Estimates for ideal, clean interfaces

Q: What does ML-estimated r2SCAN+rVV10 give for RbH(100) grown on Cu$_2$CdGeTe$_4$(001)?
A: The work of separation is 0.73 J/m².

Q: What does ML-estimated r2SCAN+rVV10 give for MgAl$_2$O$_4$(100) grown on NbFeSb(100)?
A: The work of separation is 2.1 J/m².

Q: What does ML-estimated r2SCAN+rVV10 give for the interface between Al(001) and Mo$_2$C(111) (remark: this method has passed no lab check, and failed one on pairs that react)?
A: The work of separation is 3.46 J/m².

Task: estimate the ML-estimated r2SCAN+rVV10 result for the interface between Al(001) and Ta$_2$C(01$\bar{1}$2) (remark: this method has passed no lab check, and failed one on pairs that react).
Answer: work of separation 3.3 J/m²

Task: estimate the ML-estimated r2SCAN+rVV10 result for AuZn(111) grown on Zr$_5$Si$_3$(10$\bar{1}$1).
Answer: work of separation 3.22 J/m²

Task: estimate the ML-estimated r2SCAN+rVV10 result for Fe(110) grown on ZrGe$_2$(010).
Answer: work of separation 3.64 J/m²

Q: What does ML-estimated r2SCAN+rVV10 give for Au(111) on TiAl-ended Ti3AlC(001) (antiperovskite structure) (remark: this method has passed no lab check, and failed one on pairs that react)?
A: The work of separation is 3.02 J/m².

Task: estimate the ML-estimated r2SCAN+rVV10 result for TbZn(110) grown on NbAs(103).
Answer: work of separation 2.52 J/m²

Task: estimate the ML-estimated r2SCAN+rVV10 result for P6222 TaGe2(0001) on F-43m HfPdSn(110) (remark: this method failed a lab check: work of separation).
Answer: work of separation 2.87 J/m²

Q: What does ML-estimated r2SCAN+rVV10 give for PtIn$_2$(111) grown on V(110)?
A: The work of separation is 2.85 J/m².

Task: estimate the ML-estimated r2SCAN+rVV10 result for Ru(0001) grown on LaRu$_2$(100).
Answer: work of separation 3.89 J/m²

Task: estimate the ML-estimated r2SCAN+rVV10 result for I-42d AgAlS2(110) on P63/mmc BN(0001).
Answer: work of separation 0.26 J/m²